arsenene monolayer on a Ru(101̄0) electrode was studied in ML-r2SCAN+rVV10 with HSE06 band edges (remark: this method failed a lab check), where its Schottky barrier Φ_n equals 0.96 eV.
Within an ML model of a dielectric-dependent hybrid + SOC, β-Al0.5In0.25Ga1.25O3/β-Al0.75In0.25GaO3 on β-Al1.25Ga0.75O3(010) (remark: this method failed a lab check) is found to have a band offset VBM(β-Al₀.₅In₀.₂₅Ga₁.₂₅O₃) − VBM(β-Al₀.₇₅In₀.₂₅GaO₃) of 0.10 eV.
Within ML-HSE06 + SOC, the interface of Al₀.₉₃₇₅Ga₀.₀₆₂₅As₀.₁₈₇₅Sb₀.₈₁₂₅ with InₓAl₁₋ₓAs (x = 0.8125), strained to InAs₀.₉₃₇₅Sb₀.₀₆₂₅ (001) (remark: this method failed a lab check) is found to have a band offset CBM(In₀.₈₁₂₅Al₀.₁₈₇₅As) − CBM(Al₀.₉₃₇₅Ga₀.₀₆₂₅As₀.₁₈₇₅Sb₀.₈₁₂₅) of -1.06 eV.
Within ML-r2SCAN+rVV10, C₁₂H₈FN₃ [No. 2] is found to have an electron effective mass m* of 5.8 m_e.
Sr2PtAmO6 [P21/c] was studied in ML-DFT-HSE06, where its predicted electronic band gap equals 1.74 eV.
Within ML-DFT-r2SCAN, AlGaBAu₈ [No. 70] is found to have a shear modulus of 20.0 GPa.
α-Li₃N(101̄0) contacted by cubic CoSi(100) was studied in ML-r2SCAN+rVV10 with HSE06 band edges (remark: this method failed a lab check), where its Schottky barrier Φ_n equals 0.49 eV.
the interface of ZnₓMg₁₋ₓS (x = 0.25) with Si₁₋ₓGeₓ (x = 0.40625), strained to Ge (110) was studied in ML-HSE06 + SOC (remark: this method failed a lab check), where its band offset VBM(Zn₀.₂₅Mg₀.₇₅S) − VBM(Si₀.₅₉₃₇₅Ge₀.₄₀₆₂₅) equals -2.27 eV.
Within ML-DFT-r2SCAN, CaRhMg₄ [No. 63] is found to have a formation energy from the elements of -0.26 eV atom⁻¹.
NaAg₃Au₄S₁₆O₅₆ [No. 14] was studied in ML-DFT-HSE06, where its predicted electronic band gap equals 2.36 eV.
Ni₅PdS₈ [No. 216] was studied in ML-DFT-r2SCAN, where its ħω_p equals 2.87 eV.
Within ML-DFT-r2SCAN, La₂Mg₃Cu₂Al [No. 8] is found to have a ħω_p of 2.80 eV.
Within ML-HSE06 + SOC, the interface of AlₓGa₁₋ₓAs (x = 0.25) with Al₀.₉₃₇₅Ga₀.₀₆₂₅P₀.₂₅Sb₀.₇₅, strained to GaAs (001) (remark: this method failed a lab check) is found to have a band offset VBM(Al₀.₂₅Ga₀.₇₅As) − VBM(Al₀.₉₃₇₅Ga₀.₀₆₂₅P₀.₂₅Sb₀.₇₅) of -0.63 eV.
the interface of AlₓGa₁₋ₓN (x = 0.4375) with ZnO, strained to In₀.₃₁₂₅Al₀.₆₈₇₅N (0001) was studied in ML-HSE06 + SOC (remark: this method failed a lab check), where its band offset CBM(ZnO) − CBM(Al₀.₄₃₇₅Ga₀.₅₆₂₅N) equals -0.81 eV.
Within ML-r2SCAN+rVV10 with HSE06 band edges, rhombohedral GeTe(112̄0)/tetragonal LaOBr(001) is found to have a band offset VBM(GeTe) − VBM(LaOBr) of 3.05 eV.
Within ML-r2SCAN+rVV10 with HSE06 band edges, α-Li₂O(111)/hexagonal CaTa₄O₁₁(101̄2) is found to have a band offset VBM(Li₂O) − VBM(CaTa₄O₁₁) of 0.58 eV.
A native phosphorus interstitial (Pᵢ) in CaP₂ [No. 33] (at the chemical potential limit most favorable to the defect) was studied in ML-r2SCAN+rVV10 with HSE06 band edges (remark: further charges may be stable), where its defect formation enthalpy with the Fermi energy at midgap equals 1.51 eV.
a-SiO₂/(Ti,Sn)O_x/a-HfO₂ (Ti:Sn = 75:25 in the interlayer) was studied in ML-DFT-r2SCAN (remark: a learned potential made the glass; this method failed a lab check; the HfO2 is largely crystalline), where its Vth change equals -0.130 V.
Na₂NpHfN₄ [No. 10] was studied in ML-DFT-r2SCAN, where its predicted electronic band gap equals 1.09 eV.
Ta in Au at 400 K was studied in ML-DFT-r2SCAN, where its intergranular segregation free energy equals -0.19 eV.
the Y₂NbAlSiMo (0 0 1) surface [No. 129] was studied in ML-DFT-r2SCAN, where its work function Φ equals 2.80 eV.
silver containing dissolved indium at 650 kelvin was studied in ML-DFT-r2SCAN, where its intergranular segregation free energy equals -0.12 eV.
Within ML-PBEsol+U, Cu3O2(AlO3) [P21/c] (remark: without LO-TO splitting) is found to have a highest optical phonon frequency at Γ of 747 cm⁻¹.
Ag2OF [P-3m1] was studied in ML-DFT-HSE06, where its predicted electronic band gap equals 0.00 eV.
Within ML-HSE06 + SOC, the interface of Si₁₋ₓGeₓ (x = 0.34375) with Si₀.₂₁₈₇₅Ge₀.₆₈₇₅Sn₀.₀₉₃₇₅, strained to Si₀.₇₅Ge₀.₂₅ (001) (remark: this method failed a lab check) is found to have a band offset CBM(Si₀.₂₁₈₇₅Ge₀.₆₈₇₅Sn₀.₀₉₃₇₅) − CBM(Si₀.₆₅₆₂₅Ge₀.₃₄₃₇₅) of 0.12 eV.
Within ML-DFT-r2SCAN, the Co₄Zn₅ (0 0 1) surface [No. 71] is found to have an E_surf of 1.37 J/m^2.
Within ML-r2SCAN+rVV10, rhombohedral RbErO₂(0001) on monoclinic MoO₂(010) (remark: this method failed a lab check) is found to have a work per unit area to separate the interface into two free surfaces of 0.58 J/m^2.
Within ML-r2SCAN+rVV10 with HSE06 band edges, C-type Lu₂Si₂O₇(110)/hexagonal SrCuAs(101̄0) is found to have a band offset VBM(Lu₂Si₂O₇) − VBM(SrCuAs) of -4.94 eV.
Within an ML model of the study of a defect (r2SCAN, against HSE06's band edges), a potassium interstitial defect (Kᵢ) in titanium dioxide [No. 141] (remark: further charges may be stable) is found to have an E_form (mid-gap Fermi level, growth conditions favoring the defect) of 2.85 eV.
Within ML-HSE06, on the structure from r2SCAN, Ca₂BiTaO₆ [No. 148] is found to have an electronic contribution to the relative permittivity at the HSE06 level of 4.59.
the interface between VPt₃ and AlGaN₂(101̄0) was studied in ML-r2SCAN with HSE06 band edges (remark: this method failed a lab check), where its Schottky barrier Φ_n equals 1.85 eV.
Vacancy-mediated bismuth self-diffusion in Y₃BiS₆ [No. 148] (ion charge: 1, path: the easiest) was studied in ML-HSE06 on a learned potential's paths, where its diffusion energy barrier equals 1.69 eV.